These calculated values have been blurred a little, so none is exact

Within approximate HSE06, an extra, interstitial C atom in 4H-SiC is found to have a ε(-1/-2) referenced to the valence band edge of 2.73 eV.
Interstitial F beside Y replacing a Zr atom in m-ZrO2 was studied in approximate HSE06 (remark: Y_Zr–F_i(0) can rearrange into a lower defect; the host may rearrange around Y_Zr–F_i(0); Y_Zr–F_i can rearrange into a lower defect), where its energy of the 0/-2 transition above the valence band top equals 2 eV.